A fitted model's guesses for possibly hypothetical materials (not calculations):

As4 Si2 Sn1 (P-42m, no. 111) was studied in ML-r2SCAN+rVV10, where its estimated energy band gap equals 0.04 eV.
Within ML-HSE06 + spin-orbit coupling, the GaAs/Al0.3125Ga0.6875As0.9375P0.0625 heterojunction, coherently strained to (001)-oriented In0.4375Ga0.5625P (remark: this method failed a lab check) is found to have a conduction band discontinuity ΔEc (positive if higher in Al0.3125Ga0.6875As0.9375P0.0625) of 0.26 eV.
Within ML-r2SCAN, Co1 Ni1 Pt3 Sr12 (Cmmm, no. 65) is found to have a free-carrier plasma frequency of 1.80 eV.
Within ML-r2SCAN, Br1 I2 O1 Ta1 (Cm, no. 8) is found to have a clamped-ion permittivity ε∞ computed with the r2SCAN functional of 5.61.